Machine-learning estimates, not calculations

| compound | functional | remark | result |
|---|---|---|---|
| hexagonal Mo2GaC(0001) on top of tetragonal MgF2(101) | estimated r²SCAN+rVV10 | this method failed a lab check: work of separation | interface separation energy 1.1 J m-2 |
| cubic YIr2(100) on top of hexagonal HfB2(0001) | estimated r²SCAN+rVV10 | - | interface separation energy 5.2 J m-2 |
| bcc Na(100) on top of tetragonal ZrSiSe(001) | estimated r²SCAN+rVV10 | - | interface separation energy 0.8 J m-2 |
| tetragonal Zr3Si(110) on top of cubic Laves phase YPt2(110) | estimated r²SCAN+rVV10 | - | interface separation energy 4.2 J m-2 |
| hcp Os(0001) on top of rhombohedral RbNdO2(0001) | estimated r²SCAN+rVV10 | this method failed a lab check: work of separation | interface separation energy 0.6 J m-2 |
| Pd(111) on B-ended AlB2(0001) (aluminium diboride structure) | estimated r²SCAN+rVV10 | this method has passed no lab check, and failed one on pairs that react | work of interfacial separation per unit area 3.5 J m-2 |
| tetragonal Hf3Si2(100) on top of tetragonal W5Si3(110) | estimated r²SCAN+rVV10 | - | interface separation energy 4.4 J m-2 |
| tetragonal WSi2(001) on top of orthorhombic CaTi2O4(010) | estimated r²SCAN+rVV10 | - | interface separation energy 2.9 J m-2 |
| P63/mmc PtSb(10-10) on I4/mmm MoSi2(001) | estimated r²SCAN+rVV10 | - | interface separation energy 2 J m-2 |
| cubic TiN(100) on top of cubic ScAl3(110) | estimated r²SCAN+rVV10 | - | interface separation energy 1.9 J m-2 |
| P63/mmc La(0001) on R-3m Ca2PI(0001) | estimated r²SCAN+rVV10 | this method failed a lab check: work of separation | interface separation energy 0.5 J m-2 |
| tetragonal CoSn2(100) on top of orthorhombic FeAl6(001) | estimated r²SCAN+rVV10 | - | interface separation energy 2.1 J m-2 |
| monoclinic ZrTe3(001) on top of cubic ScSe(100) | estimated r²SCAN+rVV10 | - | interface separation energy 1 J m-2 |
| cubic Ir(110) on top of orthorhombic ScGe2(010) | estimated r²SCAN+rVV10 | - | interface separation energy 5.1 J m-2 |
| R-3m CuInO2(01-12) on F-43m BAs(111)B | estimated r²SCAN+rVV10 | - | interface separation energy 1.2 J m-2 |
| Nb(110) on Ti-terminated Ti2SC(0001) | estimated r²SCAN+rVV10 | this method has passed no lab check, and failed one on pairs that react | work of interfacial separation per unit area 4.2 J m-2 |